Machine-learning estimates, not calculations

- 4H-SiC, one P atom in place of a host C atom and a single In atom replacing C side by side: ML-estimated HSE06 (remark: shallow levels aren't counted) +2/+1 charge-state transition energy above the VBM 0.69 eV
- m-HfO2, extra Li atom between lattice sites next to the Mo_Hf substitutional defect: ML-HSE06 (remark: shallow levels aren't counted) charge transition level (+3/+2) below the conduction band minimum 3.28 eV
- theta-Al2O3 [C2/m], N on O's site next to Zr on Al's site: ML-HSE06 energy lowering upon pairing, N_O(-1) + Zr_Al(+1) → N_O–Zr_Al(0) 1.02 eV